Compound	Theory	Remark	Electron barrier from the first layer into the second [eV]
AgNbO3/KNbO3 interface grown on SrZr0.25Ti0.75O3(001)	an ML model of a dielectric-dependent hybrid with spin–orbit coupling	this method failed a lab check	-0.02
NaSbO3/LaScO3 on Ba0.5Pb0.5Zr0.5Ge0.5O3(001)	an ML model of a dielectric-dependent hybrid with spin–orbit coupling	this method failed a lab check	3.87
BaxSr1−xTiO3 (x = 0.5)/BaSnO3 interface grown on KTaO3(001)	an ML model of a dielectric-dependent hybrid with spin–orbit coupling	this method failed a lab check	-0.42
BiScO3/SrxCa1−xTiO3 (x = 0.5) interface grown on SrTiO3(001)	an ML model of a dielectric-dependent hybrid with spin–orbit coupling	this method failed a lab check	-0.75